Machine-learning estimates, not calculations

Calculations on tetragonal TiAl (110) on top of tetragonal Mg2NF (100) with estimated r²SCAN+rVV10 (remark: this method failed a lab check: work of separation) yield an interfacial work of separation of 1.54 J/m². With estimated r²SCAN+rVV10, we obtain for rhombohedral Mo3Te4 (10-11) on top of tetragonal Fe2B (001) an interfacial work of separation of 1.86 J/m². Calculations on cubic HoHg (111) on top of cubic Pb (100) with estimated r²SCAN+rVV10 yield an interfacial work of separation of 1.78 J/m². With estimated r²SCAN+rVV10, we obtain for tetragonal RbAlF4 (001) on top of rhombohedral BaSnF6 (10-10) an interfacial work of separation of 0.19 J/m².